Predictions of a model fitted to DFT (not simulated directly):

formula  symmetry  case  functional  energy required to interchange two atoms on nearby lattice sites [eV]
SrCu₃O₄  Cmmm, No. 65  (Cu_Sr + Sr_Cu) defect complex, charge: 0  ML-r2SCAN  2.6
SrZnGe₂  Cmcm, No. 63  (Ge_Sr + Sr_Ge) defect complex, charge: 0  ML-r2SCAN  3.0
La₅Fe₂Ag  I4/mcm, No. 140  (Ag_La + La_Ag) defect complex, charge: 0  ML-r2SCAN  0.9
TaPt₂  P6₄22, No. 181  (Pt_Ta + Ta_Pt) defect complex, charge: 0  ML-r2SCAN  2.5
ONiBi  F4̄3m, No. 216  (Bi_O + O_Bi) defect complex, charge: 0  ML-r2SCAN  4.1
Sc₂TiRh₅Zn₂  Pmm2, No. 25  (Sc_Ti + Ti_Sc) defect complex, charge: 0  ML-r2SCAN  0.0
ScAu₂  I4/mmm, No. 139  (Au_Sc + Sc_Au) defect complex, charge: 0  ML-r2SCAN  3.0
NiPt₂Rh  P4/mmm, No. 123  (Rh_Pt + Pt_Rh) defect complex, charge: 0  ML-r2SCAN  0.1
MnGa₁₂Ag₃  P4/mmm, No. 123  (Ag_Ga + Ga_Ag) defect complex, charge: 0  ML-r2SCAN  -0.2
Ta6Sc6C  Fd-3m  Sc and Ta on each other's sites, charge: 0  ML-r2SCAN  0.4
FeCr₂S₄  C2/m, No. 12  (Cr_Fe + Fe_Cr) defect complex, charge: 0  ML-r2SCAN  0.3
MgTiPt2Sb2  I-42d  Sb and Mg on each other's sites, charge: 0  ML-r2SCAN  2.3
Ti₂Ir₃Al  Cmmm, No. 65  (Ir_Al + Al_Ir) defect complex, charge: 0  ML-r2SCAN  1.6
Nb₂Cu  P6₃/mmc, No. 194  (Cu_Nb + Nb_Cu) defect complex, charge: 0  ML-r2SCAN  1.0
VSF3  P21/c  F and S on each other's sites, charge: 0  ML-r²SCAN+rVV10  1.3
Hf₃Be₁₈Zn₆Ga₈Sn₁₉  P4/mmm, No. 123  (Hf_Sn + Sn_Hf) defect complex, charge: 0  ML-r2SCAN  1.2